Estimates for ideal, clean interfaces

## I4/mmm In(001) on I4/mcm Ta2B(101)
ML-estimated r2SCAN+rVV10 results
work of separation: 2.8 J/m²

## P4/nmm BiOCl(001) on Pnma NdScO3(001)
ML-estimated r2SCAN+rVV10 results
work of separation: 0.62 J/m²

## Cmcm TaB(001) on Pm-3m LaMg(100)
ML-estimated r2SCAN+rVV10 results
work of separation: 2.68 J/m²

## P6_3mc ZnO (11-20)/Fd-3m C (110) junction
ML-estimated r2SCAN+rVV10 results
work of separation: 1.6 J/m²

## Fm-3m TiN (100)/Pm-3m SmRh (100) junction
ML-estimated r2SCAN+rVV10 results
work of separation: 2.8 J/m²

## I4/mmm OsAl2 (001)/P3_121 GaPO4 (0001) junction
ML-estimated r2SCAN+rVV10 results
work of separation: 2.58 J/m²

## Pm-3m Ti3AlN (110)/I-42m Cu2CdGeSe4 (103) junction
ML-estimated r2SCAN+rVV10 results
remark: this method failed a lab check: work of separation
work of separation: 3.43 J/m²

## Pmmn Cu3Sn (001)/P6_3/mmc Ti3AlC2 (0001) junction
ML-estimated r2SCAN+rVV10 results
work of separation: 3.48 J/m²